Machine-learning estimates, not calculations

ML-HSE06 gives Al-site Sc paired with Al-site Cu in alpha-Al2O3 in R-3c a binding energy E_b ((Cu_Al-Sc_Al)[0] formed from Cu_Al[0] + Sc_Al[0], positive means attraction) of 0.35 eV.
ML-predicted HSE06 predicts that a N monovacancy paired with B-site Mo in h-BN has a binding energy E_b ((Mo_B-V_N)[0] formed from Mo_B[0] + V_N[0], positive means attraction) of 4.83 eV.
estimated HSE06 predicts that K on In's site next to Mg on In's site in zinc-blende InP in F-43m has a binding energy E_b ((K_In-Mg_In)[-] formed from K_In[0] + Mg_In[-], positive means attraction) of 0.32 eV.
ML-predicted HSE06 predicts that the Na interstitial paired with the Fe interstitial in zinc-blende SiGe (ordered alloy) has a binding energy E_b ((Fe_i-Na_i)[2+] formed from Fe_i[+] + Na_i[+], positive means attraction) of -0.14 eV.
estimated HSE06 gives the N interstitial paired with the Li interstitial in alpha-quartz SiO2 a binding energy E_b ((Li_i-N_i)[2-] formed from Li_i[-] + N_i[-], positive means attraction) of 0.13 eV.
surrogate HSE06 predicts that Si-site Sb paired with Si-site Al in 4H-SiC in P6_3mc has a binding energy E_b ((Al_Si-Sb_Si)[0] formed from Al_Si[-] + Sb_Si[+], positive means attraction) of 0.41 eV.
surrogate HSE06 predicts that the Li interstitial paired with a substitutional S atom in α-Ge has a binding energy E_b ((S_Ge-Li_i)[+] formed from S_Ge[0] + Li_i[+], positive means attraction) of 0.61 eV.
estimated HSE06 gives Sn-site Ta paired with O-site Ga in rutile SnO2 in P4_2/mnm a binding energy E_b ((Ga_O-Ta_Sn)[2+] formed from Ga_O[+] + Ta_Sn[+], positive means attraction) of 0.02 eV.
ML-predicted HSE06 predicts that the Mn interstitial paired with Ga-site Al in monoclinic Ga2O3 has a binding energy E_b ((Al_Ga-Mn_i)[3+] formed from Al_Ga[0] + Mn_i[3+], positive means attraction) of 0.03 eV.
surrogate HSE06 predicts that Sc-site Zr paired with Sc-site Y in cubic Sc2O3 in Ia-3 has a binding energy E_b ((Y_Sc-Zr_Sc)[+] formed from Y_Sc[0] + Zr_Sc[+], positive means attraction) of 0.06 eV.
ML-estimated HSE06 predicts that W on In's site next to interstitial Li in InGaZnO4 in P2/m (an ordered alloy) has a binding energy E_b ((W_In-Li_i)[2+] formed from W_In[+] + Li_i[+], positive means attraction) of -0.28 eV.
ML-predicted HSE06 predicts that Li on Mo's site next to interstitial Ni in 2H-MoS2 in P63/mmc has a binding energy E_b (neutral pair from neutral constituents, positive means attraction) of 1.97 eV.
estimated HSE06 predicts that O-site I paired with O-site F in rutile TiO2 has a binding energy E_b ((F_O-I_O)[4+] formed from F_O[+] + I_O[3+], positive means attraction) of 0.06 eV.
ML-HSE06 gives Hf on the Zr site paired with O-site Br in ZrHfO4 in Pc (ordered alloy) a binding energy E_b ((Br_O-Hf_Zr)[3+] formed from Br_O[3+] + Hf_Zr[0], positive means attraction) of 0.13 eV.
ML-HSE06 predicts that Al on Ga's site next to interstitial Ga in zinc-blende GaAs in F-43m has a binding energy E_b (neutral pair from neutral constituents, positive means attraction) of 0.18 eV.
estimated HSE06 gives Ga-site Na paired with Ga-site Mg in wurtzite GaN in P6_3mc a binding energy E_b ((Mg_Ga-Na_Ga)[+] formed from Mg_Ga[0] + Na_Ga[+], positive means attraction) of 0.82 eV.
ML-HSE06 predicts that the C interstitial paired with Al-site Fe in w-AlN has a binding energy E_b ((Fe_Al-C_i)[3+] formed from Fe_Al[+] + C_i[2+], positive means attraction) of 0.71 eV.
ML-predicted HSE06 gives interstitial Be next to interstitial Ni in C in Fd-3m a binding energy E_b ((Be_i-Ni_i)[0] formed from Be_i[0] + Ni_i[0], positive means attraction) of 1.5 eV.
estimated HSE06 gives Hf-site La paired with Hf-site In in monoclinic HfO2 in P2_1/c a binding energy E_b ((In_Hf-La_Hf)[+] formed from In_Hf[+] + La_Hf[0], positive means attraction) of 1.25 eV.
ML-HSE06 predicts that Si-site W paired with O on the Si site in sinoite (Si2N2O) has a binding energy E_b ((O_Si-W_Si)[-] formed from O_Si[-] + W_Si[0], positive means attraction) of 1.76 eV.
ML-predicted HSE06 predicts that the Fe interstitial paired with Te-site I in zinc-blende CdTe has a binding energy E_b (neutral pair from neutral constituents, positive means attraction) of 0.15 eV.
ML-HSE06 predicts that S on O's site next to Zr on In's site in bixbyite In2O3 in Ia-3 has a binding energy E_b ((S_O-Zr_In)[7+] formed from S_O[6+] + Zr_In[+], positive means attraction) of -1.63 eV.
surrogate HSE06 predicts that Zr-site Y paired with Zr-site Hf in zircon-type ZrSiO4 has a binding energy E_b ((Hf_Zr-Y_Zr)[2-] formed from Hf_Zr[-] + Y_Zr[-], positive means attraction) of -0.22 eV.
estimated HSE06 gives Zr-site Ti paired with Zr-site Cd in baddeleyite (ZrO2) a binding energy E_b ((Cd_Zr-Ti_Zr)[3-] formed from Cd_Zr[2-] + Ti_Zr[-], positive means attraction) of -0.23 eV.